Machine-learning estimates for real and hypothetical materials:

diamond(100) with a Ti3SiC2 overlayer / ML-r2SCAN with HSE06 band edges (remark: this method failed a lab check) / Schottky barrier to the conduction band 4.0 eV